Surrogate-model predictions

compound & method & remark & work of separation [J/m^2] \\
\hline
Im-3m W(100) with a P6/mmm TaB$_{2}$(0001) overlayer & ML-r²SCAN+rVV10 & - & 5.81 \\
Cmc2$_{1}$ WP$_{2}$(010) with a Cmcm Hf$_{3}$AlN(010) overlayer & ML-r²SCAN+rVV10 & - & 3.47 \\
La(111) in contact with orthorhombic perovskite-type LaGaO$_{3}$(010) & ML-r²SCAN+rVV10 & this method failed a lab check: a work of adhesion's change between two substrates & 3.44 \\
I4$_{1}$22 CdAs$_{2}$(100) with a Fm-3m YSe(100) overlayer & ML-r²SCAN+rVV10 & this method failed a lab check: work of separation & 1.2 \\
Pm-3m TlBr(110) with a F-43m NiMnSb(110) overlayer & ML-r²SCAN+rVV10 & this method failed a lab check: work of separation & 0.94 \\
I-42d CuInTe$_{2}$(110) with a P6$_{3}$/mmc Cd(0001) overlayer & ML-r²SCAN+rVV10 & this method failed a lab check: work of separation & 0.56 \\
Co(0001) in contact with anti-CdI2-type Nb$_{2}$C(01−11) & ML-r²SCAN+rVV10 & this method has passed no lab check, and failed one on pairs that react & 3.96 \\
Fm-3m Au(100) with a Pm-3m FeCo(110) overlayer & ML-r²SCAN+rVV10 & - & 3.39 \\
P3$_{1}$21 AlAsO$_{4}$(0001) with a Pm-3m Ni$_{3}$Si(111) overlayer & ML-r²SCAN+rVV10 & this method failed a lab check: work of separation & 1.03 \\
P63/mmc BaNiO3(10-10) on R-3 ZnPdF6(0001) & ML-r²SCAN+rVV10 & - & 1.13 \\
F-43m AlAs(110) with a Cmcm BaPdS$_{2}$(110) overlayer & ML-r²SCAN+rVV10 & - & 0.57 \\
P6$_{3}$mc CdS(11-20) with a Pnma Ni$_{2}$Si(100) overlayer & ML-r²SCAN+rVV10 & this method failed a lab check: work of separation & 1.67 \\
W(110) on WO3(010) (monoclinic tungsten trioxide structure) & ML-r²SCAN+rVV10 & this method failed a lab check: a work of adhesion's change between two substrates & 1.86 \\
Pm-3m TiIr3(111) on Fm-3m HoS(100) & ML-r²SCAN+rVV10 & - & 2.46 \\
Pnma NiSi(001) on P63/mmc Dy(10-11) & ML-r²SCAN+rVV10 & - & 3.44 \\
I4/mmm NbGa$_{3}$(001) with a P6/mmm ScB$_{2}$(0001) overlayer & ML-r²SCAN+rVV10 & - & 4.72 \\
Pnma LaRhO$_{3}$(110) with a P6$_{3}$/mmc Re(0001) overlayer & ML-r²SCAN+rVV10 & this method failed a lab check: work of separation & 2.93 \\
Al$_{3}$Sc(111) in contact with wurtzite-type ZnO(10−10) & ML-r²SCAN+rVV10 & this method failed a lab check: a work of adhesion's change between two substrates & 1.97 \\
R-3m B(11-20) with a Pnma ZrGe(110) overlayer & ML-r²SCAN+rVV10 & this method failed a lab check: work of separation & 2.59 \\
C2/m NbTe$_{2}$(10-1) with a P6$_{3}$/mmc Hf(10-11) overlayer & ML-r²SCAN+rVV10 & - & 2.22 \\
Fm-3m MgSe(100) with a P4/mmm MnPt(001) overlayer & ML-r²SCAN+rVV10 & this method failed a lab check: work of separation & 1.6 \\
Pnma BaCu$_{2}$Se$_{2}$(001) with a Fm-3m Pt(111) overlayer & ML-r²SCAN+rVV10 & this method failed a lab check: work of separation & 2.35 \\
P4mm PbTiO$_{3}$(100) with an I4/mmm Ba$_{2}$ZrO$_{4}$(001) overlayer & ML-r²SCAN+rVV10 & - & 1.23 \\
Ni(111) in contact with C40-type TaSi$_{2}$(10−11) & ML-r²SCAN+rVV10 & this method has passed no lab check, and failed one on pairs that react & 4.19 \\
P63/mmc Dy(0001) on P6/mmm YGa2(0001) & ML-r²SCAN+rVV10 & - & 2.71 \\
C2/c SrGa$_{4}$O$_{7}$(001) with a R-3m MoB$_{2}$(10-11) overlayer & ML-r²SCAN+rVV10 & this method failed a lab check: work of separation & 2.42 \\
Pm-3m PdCu$_{3}$(110) with a P6$_{3}$/mmc Sr(0001) overlayer & ML-r²SCAN+rVV10 & - & 2.71 \\
I4/mcm Zr$_{2}$Si(211) with a P4/mmm MnAl(001) overlayer & ML-r²SCAN+rVV10 & - & 3.57 \\
I4/mmm La$_{2}$BiO$_{2}$(103) with a Pm-3m ScPd$_{3}$(110) overlayer & ML-r²SCAN+rVV10 & - & 1.91 \\
P4mm BaTiO$_{3}$(100) with a Pm-3m AuZn(110) overlayer & ML-r²SCAN+rVV10 & this method failed a lab check: work of separation & 1.05 \\
P4mm BaTiO$_{3}$(100) with an I-42m Cu$_{2}$CdSnTe$_{4}$(001) overlayer & ML-r²SCAN+rVV10 & - & 0.54 \\
Fddd Ag$_{2}$SeO$_{4}$(001) with a Cmcm ZrSi(001) overlayer & ML-r²SCAN+rVV10 & this method failed a lab check: work of separation & 3.65 \\